* InGa3P4 (space group P-43m, No. 215), paired Ga-on-In and In-on-Ga antisites, charge: 0: ML-DFT-r2SCAN site-exchange energy for two neighboring atoms -0.14 eV
* Mg2Zn2HgS5 (space group I41cd, No. 110), paired Hg-on-Zn and Zn-on-Hg antisites, charge: 0: ML-DFT-r2SCAN site-exchange energy for two neighboring atoms -0.12 eV
* Rb3KGa4O8 (space group P21/c, No. 14), paired Rb-on-Ga and Ga-on-Rb antisites, charge: 0: ML-DFT-r2SCAN site-exchange energy for two neighboring atoms 3.70 eV
* Zr5AgPb2 (space group I4/mcm), Ag and Pb on each other's sites, charge: 0: ML-DFT-r2SCAN site-exchange energy for two neighboring atoms 0.46 eV
* Er2Fe4O9 (space group Pbam, No. 55), paired Er-on-Fe and Fe-on-Er antisites, charge: 0: ML-r²SCAN+U site-exchange energy for two neighboring atoms 1.79 eV
* Bi2Ge3Se6 (space group R3m), Bi and Ge on each other's sites, charge: 0: ML-r²SCAN+rVV10 site-exchange energy for two neighboring atoms -0.21 eV
* Mn3Fe3Ir7Os2W2 (space group I-4m2, No. 119), paired Fe-on-Ir and Ir-on-Fe antisites, charge: 0: ML-DFT-r2SCAN site-exchange energy for two neighboring atoms -0.16 eV
* Ca2Ru2Zn (space group Immm, No. 71), paired Ru-on-Zn and Zn-on-Ru antisites, charge: 0: ML-DFT-r2SCAN site-exchange energy for two neighboring atoms 0.56 eV
* Ge4H8F2Te3 (space group P21/c, No. 14), paired F-on-Te and Te-on-F antisites, charge: 0: ML-r²SCAN+rVV10 site-exchange energy for two neighboring atoms 1.61 eV
* Nd4Mg7Ge6 (space group C2/m, No. 12), paired Nd-on-Mg and Mg-on-Nd antisites, charge: 0: ML-DFT-r2SCAN site-exchange energy for two neighboring atoms 1.80 eV
* CaTi2C14S4 (space group P-1, No. 2), paired C-on-Ca and Ca-on-C antisites, charge: 0: ML-DFT-r2SCAN site-exchange energy for two neighboring atoms 6.90 eV
* Mg7Al8NiSN8O7 (space group C2/m, No. 12), paired Al-on-Mg and Mg-on-Al antisites, charge: 0: ML-DFT-r2SCAN site-exchange energy for two neighboring atoms 0.41 eV